Machine-learning estimates, not calculations

Crystal; Space group; System; Functional; Remark; Result
Y2O3; Ia-3; interstitial S diffusion, bixbyite, charge +2; ML-HSE06; -; energy barrier for diffusion (excluding formation) 1.65 eV
3C-silicon carbide; F-43m; chlorine at the carbon position next to vanadium at the carbon position; ML-predicted HSE; -; pairing energy (isolated defects minus complex) for (Cl_C–vanadium_C)^× from Cl_C^• + vanadium_C^× + e⁻ 0.67 eV
cubic BN; -; Ge on B's site next to interstitial Be; ML-predicted HSE06; -; binding energy for Ge_B(0) + Be_i(0) → Ge_B–Be_i(0) 1.6 eV
β-Ga2O3; -; calcium substituting for gallium next to an oxygen vacancy; estimated HSE06; -; binding energy (positive if they attract) (between neutral defects) 2.38 eV
zinc-blende GaAs; -; substitutional Zr on the Ga site immediately neighbouring a single As vacancy; surrogate HSE06; -; binding energy of the pair in charge state -1 1.15 eV
rhombohedral perovskite LaAlO3; -; nearest-neighbour pair of Ti substituting for La and Ti substituting for La; estimated HSE06; shallow levels aren't counted; ε(0/-1) referenced to the valence band edge 4.4 eV
alpha-quartz SiO2; P3221; F on O's site next to interstitial Be; ML-predicted HSE06; shallow levels aren't counted; transition level above valence band (+1/-1) 6.55 eV
wurtzite AlN; -; B on Al's site next to interstitial Cr; ML-predicted HSE06; -; binding energy at E_F = the valence band's top 0.84 eV
sinoite (Si2N2O); -; silver in place of one silicon atom paired with rhenium in place of one silicon atom; ML-predicted HSE06; shallow levels aren't counted; transition level above valence band (-1/-2) 3.16 eV
tetragonal SnO; P4/nmm; diffusion of interstitial vanadium, +5 charge state; ML-estimated DFT (r2SCAN); -; migration barrier 1.06 eV
wurtzite ZnO; -; Mg_Zn-Si_O pair; ML-predicted HSE06; -; stabilization energy of the pair in Mg_Zn(0) + Si_O(+4) → Mg_Zn–Si_O(+4) 0.19 eV
beta-Si3N4; P63/m; nearest-neighbor pair of substitutional hafnium on the silicon sublattice and beryllium at a silicon site; ML-estimated HSE06; shallow levels aren't counted; energy of the 0/-1 transition below the conduction band bottom 4.92 eV